Rough figures, taken from calculations and perturbed at random

B4 zinc(II) oxide, pair made of a F substitutional on O and interstitial H by approximate HSE06 → binding energy (positive if they attract) (between neutral defects) -0.42 eV
cubic boron arsenide, pair made of a C substitutional on As and an As-site vacancy by approximate HSE06 (remark: C_As–v_As(0) can rearrange into a lower defect; v_As(0) can rearrange into a lower defect) → binding energy (positive if they attract) (Fermi level at mid-gap) 0.92 eV
yttrium oxyfluoride (#166), diffusion of interstitial Br, rhombohedral, +1 charge state by approximate r2SCAN → migration barrier (in all three dimensions) 2.22 eV
Y2O3 (Ia-3), Fe migration by the interstitial mechanism, bixbyite, charge 0, unpaired electrons: 2 by approximate r2SCAN → migration barrier (in all three dimensions) 0.97 eV
wurtzite GaN (P63mc), S on N's site next to interstitial F by approximate HSE06 (remark: the host may rearrange around S_N–F_i(+2)) → transition level above valence band (+2/0) 0.63 eV
polar orthorhombic hafnia (#29), pair made of a Mg substitutional on Hf and a Si substitutional on Hf by approximate HSE06 (remark: the host may rearrange around Mg_Hf–Si_Hf(0)) → transition level above valence band (0/-2) 1.73 eV
ordered In₀.₅Ga₀.₅As (#115), diffusion of interstitial Sn, ordered zinc-blende, +2 charge state by approximate r2SCAN (remark: In r2SCAN a form with the displaced host atom further from the guest, or the host further rearranged, lies up to 0.1 eV below the lowest compact form) → migration barrier (within the (0 0 1) plane) 0.85 eV
zinc sulphide (#216), diffusion of interstitial Hf, zinc-blende, +4 charge state by approximate HSE06 (remark: In r2SCAN a form with the displaced host atom further from the guest, or the host further rearranged, lies up to 0.3 eV below the lowest compact form) → migration barrier (in all three dimensions) 0.96 eV
α-aluminum oxide (#167), pair made of a Zn substitutional on Al and a Zr substitutional on Al by approximate HSE06 (remark: Zn_Al–Zr_Al(-3) has rearranged away from the named sites; some electrons of Zn_Al–Zr_Al(-3) may be the host's own) → transition level above valence band (-1/-3) 7.52 eV
alpha-quartz silicon dioxide, pair made of an Al substitutional on Si and a S substitutional on O by approximate HSE06 (remark: Al_Si–S_O(+3) may not be converged) → transition level above valence band (+3/+2) 0.54 eV
hexagonal germania, pair made of a N substitutional on O and an O-site vacancy by approximate HSE06 (remark: N_O–v_O(+1) has rearranged away from the named sites; N_O–v_O(0) has rearranged away from the named sites) → transition level above valence band (+1/0) 3.48 eV
4H-silicon carbide, pair made of antisite Si on the C sublattice and interstitial O by approximate HSE06 → binding energy (positive if they attract) (Si_C(0) + O_i(-2) → Si_C–O_i(-2)) -0.05 eV
ordered Hf₀.₅Zr₀.₅O₂ (#7), pair made of a C substitutional on O and a N substitutional on O, ordered alloy phase by approximate HSE06 (remark: a level of C_O–N_O may be missing) → binding energy (positive if they attract) (C_O(0) + N_O(-1) → C_O–N_O(-1)) 1.62 eV
disilicon dinitride oxide (#36), pair made of antisite N on the O sublattice and an O-site vacancy by approximate HSE06 → transition level below conduction band (+1/0) 4.7 eV
yttrium aluminum garnet (#230), diffusion of interstitial Li, garnet, +1 charge state by approximate r2SCAN → migration barrier (in all three dimensions) 0.18 eV
β-silicon nitride, pair made of a C substitutional on Si and a C substitutional on Si by approximate HSE06 (remark: C_Si–C_Si(-4) may not be converged; C_Si(-4) can rearrange into a lower defect; some electrons of C_Si(-4) may be the host's own; C_Si(-4) may not be converged) → binding energy (positive if they attract) (Fermi level at the conduction band's bottom) 0.31 eV
wurtzite aluminum nitride (#186), Li substitutional on Al by approximate HSE06 → transition level above valence band (-1/-2) 1.7 eV
InGaZnO4 (P2/m), W on In's site next to interstitial O, an ordered alloy by approximate HSE06 (remark: W_In(+3) may not be converged) → binding energy (positive if they attract) (W_In(+3) + O_i(0) → W_In–O_i(+3)) 0.43 eV
2H-tungsten diselenide (#194), pair made of a Re substitutional on W and a Se-site vacancy by approximate HSE06 → transition level above valence band (0/-1) 0.96 eV
rhombohedral LAO (#167), pair made of a F substitutional on O and an Al-site vacancy by approximate HSE06 (remark: the host may rearrange around F_O–v_Al(0)) → binding energy (positive if they attract) (between neutral defects) 5.14 eV
zincblende Si₀.₅Ge₀.₅ (#216), pair made of a Ge-site vacancy and interstitial O, ordered alloy phase by approximate HSE06 (remark: v_Ge–O_i can rearrange into a lower defect; v_Ge(-1) can rearrange into a lower defect) → binding energy (positive if they attract) (Fermi level at mid-gap) 2.98 eV
zincblende aluminum arsenide, pair made of a C substitutional on As and an As-site vacancy by approximate HSE06 → binding energy (positive if they attract) (between neutral defects) 1.74 eV
baddeleyite (zirconium dioxide), pair made of a Sc substitutional on Zr and interstitial H by approximate HSE06 → transition level above valence band (+1/0) 0.36 eV
diamond cubic Si (Fd-3m), Te on Si's site next to interstitial O by approximate HSE06 → transition level above valence band (+2/+1) 0.97 eV
C (Fd-3m), As on C's site next to Be on C's site by approximate HSE06 → transition level below conduction band (0/-1) 3.31 eV
β-gallium(III) oxide (#12), pair made of a C substitutional on O and a Hf substitutional on Ga by approximate HSE06 (remark: the host may rearrange around C_O–Hf_Ga(+3); the host may rearrange around C_O(+2)) → binding energy (positive if they attract) (C_O(+2) + Hf_Ga(+1) → C_O–Hf_Ga(+3)) -1.08 eV
germanium-I, pair made of substitutional Al and interstitial O by approximate HSE06 → binding energy (positive if they attract) (Al_Ge(-1) + O_i(0) → Al_Ge–O_i(-1)) 0.52 eV
h-boron nitride, pair made of a C substitutional on B and a N-site vacancy by approximate HSE06 (remark: C_B–v_N can rearrange into a lower defect) → transition level above valence band (+2/+1) 1.27 eV
zinc-blende GaAs (F-43m), In on Ga's site next to Se on As's site by approximate HSE06 → binding energy (positive if they attract) (In_Ga(0) + Se_As(+1) → In_Ga–Se_As(+1)) 0.11 eV
bixbyite In2O3 (Ia-3), interstitial F next to interstitial F by approximate HSE06 (remark: F_i–F_i(+1) can rearrange into a lower defect; F_i–F_i(0) can rearrange into a lower defect; F_i–F_i can rearrange into a lower defect) → transition level above valence band (+1/0) -0.05 eV
MgO (Fm-3m), S migration by the interstitial mechanism, rock-salt, charge 0 by approximate r2SCAN → migration barrier (in all three dimensions) 0.89 eV
zircon-type hafnium orthosilicate, pair made of a F substitutional on O and a F substitutional on O by approximate HSE06 (remark: F_O–F_O(0) has rearranged away from the named sites; the host may rearrange around F_O–F_O(0)) → binding energy (positive if they attract) (between neutral defects) 2.98 eV